Estimated by a model fitted to DFT

Within ML-predicted HSE06, substitutional Te on the N site immediately neighbouring substitutional La on the Si site in β-Si3N4 (P63/m) is found to have a binding energy (positive if they attract) (La_Si(-1) + Te_N(+1) → La_Si–Te_N(0)) of 1.23 eV. Hf in interstitial configuration carrying total charge +4 in ZrSiO4 (zircon-type) was studied in surrogate r2SCAN, where its rate-limiting migration barrier equals 1.09 eV. Within surrogate HSE06, As on Si's site next to H on Si's site in SiGe, ordered as zinc blende (the real alloy is random) (remark: shallow levels aren't counted) is found to have a E_C − ε(0/-1) of 0.94 eV. Y substituting for Si immediately neighbouring an interstitial Na atom in α-quartz SiO2 was studied in surrogate HSE06, where its neutral-state association energy equals 6.87 eV. Interstitial Cl next to interstitial H in zinc-blende GaP (F-43m) was studied in estimated HSE06, where its neutral-state association energy equals 1.8 eV. Interstitial O beside a Li atom occupying a Ga site in wurtzite GaN (P63mc) was studied in surrogate HSE06, where its binding energy of the complex formed via Li_Ga(0) + O_i(0) → Li_Ga–O_i(0) equals 2.05 eV. O on N's site next to Zr on Al's site in w-AlN was studied in estimated HSE06, where its binding energy with pair and constituents neutral equals 1.43 eV. The F_i-N_i complex in cubic ZnS was studied in ML-estimated HSE06, where its binding energy evaluated at the conduction band's bottom equals -0.1 eV.